Properties predicted by machine learning for materials that may not exist (not calculations)

crystal & symmetry & method & result \\
\hline
monoclinic KSbP2S6 & P21, No. 4 & ML-HSE06 & high-frequency dielectric constant 5.10 \\
monoclinic Nb2Fe2Sb16S13 & P21/m, No. 11 & ML-HSE06 & high-frequency dielectric constant 12.7 \\
monoclinic RbKSe5 & Cm, No. 8 & ML-r2SCAN & high-frequency dielectric constant ε∞ (r2SCAN) 6.48 \\
CuSm2IrO6 & P21/c & ML-r2SCAN and HSE06 & high-frequency dielectric constant 6.19 \\
tetragonal LiGdO2 & I41/amd, No. 141 & ML-HSE06, on the structure from r2SCAN & ε∞ (HSE06) 3.60 \\
orthorhombic CdFeInTiO6 & Pmn21, No. 31 & ML-HSE06 & high-frequency dielectric constant 5.07 \\
rhombohedral HTi2(PO4)3 & R-3c, No. 167 & ML-r2SCAN & high-frequency dielectric constant 3.54 \\
triclinic GdTi(BO3)2 & P-1, No. 2 & ML-HSE06 & high-frequency dielectric constant 3.45 \\
monoclinic LaAgSeS & P21, No. 4 & ML-r2SCAN & high-frequency dielectric constant 7.71 \\
tetragonal SrV2F12 & P-4m2, No. 115 & ML-HSE06 & high-frequency dielectric constant 2.25 \\
monoclinic Ga4Cu2ReNiO12 & C2/m, No. 12 & ML-r2SCAN+U and HSE06 & high-frequency dielectric constant 5.04 \\
tetragonal Ba2Li3Sc2In3Se11 & I-4, No. 82 & ML-r2SCAN & high-frequency dielectric constant 5.51 \\
Li4Y3VO8 & C2 & ML-HSE06 & high-frequency dielectric constant 3.56 \\
triclinic Rb4SrSnB2PtO10 & P-1, No. 2 & ML-r2SCAN & high-frequency dielectric constant 3.15 \\
Ge2Sb2O7 & P1 & ML-HSE06 & high-frequency dielectric constant 3.53 \\
hexagonal Rb4P2O7 & P63/mmc, No. 194 & ML-r2SCAN & high-frequency dielectric constant 2.30 \\
monoclinic InTaO4 & C2/m, No. 12 & ML-HSE06 & high-frequency dielectric constant 3.66 \\
trigonal MgV6O16 & P-31c, No. 163 & ML-HSE06 & high-frequency dielectric constant 4.56 \\
orthorhombic LiYO2 & Ibam, No. 72 & ML-HSE06 & high-frequency dielectric constant 3.35 \\
ZrAl3Ga2Bi3W3O23 & P1 & ML-r2SCAN & high-frequency dielectric constant ε∞ (r2SCAN) 5.03 \\
tetragonal Ra2InO3Br & P4/nmm, No. 129 & ML-r2SCAN & high-frequency dielectric constant 4.02 \\
monoclinic NaRa2Br5 & P2/m, No. 10 & ML-r2SCAN & high-frequency dielectric constant 3.09 \\
orthorhombic Rb2AgTaS4 & Fddd, No. 70 & ML-r2SCAN and r2SCAN+rVV10 & high-frequency dielectric constant 3.85 \\
monoclinic SrTeO3 & P21/c, No. 14 & ML-HSE06 & high-frequency dielectric constant 3.30 \\